Approximate values: calculated results with some random noise added.

Turning to Sn in place of Ge or Si at the interface of Si0.75Ge0.25 on Si(001) (1.69×10¹⁴ per cm²) (remark: the alloy is an ordered stand-in), the approximate HSE06 hybrid DFT ΔE_seg (Si0.75Ge0.25 bulk → interface) amounts to 0.02 eV.
Estimated metastable transition level ε(0/−) measured down from the CBM for H_i-Sc_Ga in wurtzite gallium nitride (approximate HSE06 hybrid DFT): about 1.73 eV.
Within approximate r2SCAN meta-GGA, the binding energy (Ge_Al′′′ + Vac_O^× → (Ge_Al-Vac_O)′′′, positive if bound) for Ge on Al's site next to a vacancy of O in α-Al2O3 (R-3c) (remark: Ge_Al–v_O(-3) can rearrange into a lower defect; Ge_Al–v_O can rearrange into a lower defect; some electrons of Ge_Al(-3) may be the host's own) comes to about 3.55 eV.
The approximate r2SCAN meta-GGA result for the maximum E_saddle among steps that move the dopant of Zn migration by the vacancy mechanism in CoSi2 (Fm-3m, fluorite-type, on Co's site, paired with a vacancy of Co) is about 2.23 eV.
If approximate r2SCAN meta-GGA is used for Vac_S-P_S in 2H-molybdenum disulfide, the resulting lowest energy found relative to the nearest-neighbour configuration for defects 4.77 Å apart in charge state -1 is about -0.10 eV.
